# Surrogate-model predictions for known or invented materials (not simulated directly)

TiZn3 (P-3m1, No. 164), (0001) facet | ML-r²SCAN | electron work function: 4.29 eV
Zr–Te–S glass (5 at.% Zr, 46 at.% Te and 49 at.% S) | ML-r²SCAN with HSE06's shift (remark: a learned potential made the glass; this method failed a lab check) | predicted optical band gap (Tauc): 0.74 eV
cubic CuI(100) with a BaCeO3(010) overlayer | ML-r²SCAN+rVV10 (remark: this method failed a lab check) | W_sep: 0.82 J/m^2
Pd5Be4P (Cmmm, No. 65) | ML-r²SCAN | bulk modulus B_0: 173 GPa
Pd5Ag2Bi (I4/mmm) | ML-r²SCAN | shear modulus: 39.8 GPa
Ti2CoRhBi2 (Pm, No. 6), (010) facet | ML-r²SCAN | surface energy γ: 1.45 J/m^2
KBr (Fm-3m, No. 225) | ML-HSE06 | optical dielectric constant: 2.45
Ba2NbO(AsO4)2F (P21, No. 4) | ML-r²SCAN | bulk modulus B_0: 54 GPa
Bi (R-3m, No. 166), isolated Ca solute atom | ML-r²SCAN+rVV10 | solution energy referenced to the solute's elemental chemical potential: -0.98 eV
Si–Sb–Te–S glass (7 at.% Si, 26 at.% Sb, 53 at.% Te and 14 at.% S) | ML-r²SCAN+D3 (remark: a learned potential made the glass) | predicted band gap excluding tail states: 1.16 eV
ScBiSe3 (R3m) | ML-r²SCAN+rVV10 | bulk modulus B_0: 37.4 GPa
Mg2Zn7 (P-31m, No. 162), (2-1-11) facet | ML-PBEsol | electron work function: 4.14 eV